Surrogate-model predictions

At the ML-estimated HSE06 level, Ta on Hf's site next to interstitial Li in monoclinic HfO2 (P21/c) shows a binding energy for E_F pinned at the host's own trapped hole's level of -0.13 eV.